* Hg₇PbCs₁₆Cl₈Br₂₄ in Cm, No. 8: ML-HSEsol estimated band gap 3.7 eV
* TlAgAl2S4 in I-42m: ML-DFT-HSE06 estimated band gap 2.3 eV
* UAg₂O₂F₄ in C2/m, No. 12: ML-DFT-HSE06 estimated band gap 3.5 eV
* KGdHg2H2F12 in P-1: ML-DFT-HSE06 estimated band gap 2.9 eV
* Bi₂Si₂O₇ in Fd3̄m, No. 227: ML-DFT-HSE06 estimated band gap 4.0 eV
* Pb₂RaO₃ in P3̄m1, No. 164: ML-DD-r²SCANH with spin-orbit coupling estimated band gap 2.9 eV
* Nb₃Be₈PaRb₁₂O₂₄ in P3̄m1, No. 164: ML-DFT-HSE06 estimated band gap 4.3 eV
* V₃LaO₉ in Cc, No. 9: ML-DFT-HSE06 estimated band gap 4.2 eV
* CdCuSi₃As₅ in Pca2₁, No. 29: ML-DFT-HSE06 estimated band gap 1.1 eV
* Re₂Tm₅O₁₂ in C2/m, No. 12: ML-DFT-HSE06 (remark: 4f levels left out) estimated band gap 0.8 eV
* W₃AgO₆ in Cmmm, No. 65: ML-DFT-HSE06 estimated band gap 0.0 eV
* ZrBa₂RbO₄F in P4₂/mnm, No. 136: ML-G0W0 with spin-orbit coupling estimated band gap 5.7 eV
* Sr5Sc3AuSeO11 in P2: ML-DFT-HSE06 estimated band gap 3.1 eV
* Fr2NaYCl6 in Fm-3m: ML-DFT-HSE06 estimated band gap 6.5 eV
* LiSbSe₂ in Fd3̄m, No. 227: ML-DD-r²SCANH with spin-orbit coupling estimated band gap 1.3 eV
* ZnCa₂BaSe₄ in Cmcm, No. 63: ML-DFT-HSE06 estimated band gap 2.6 eV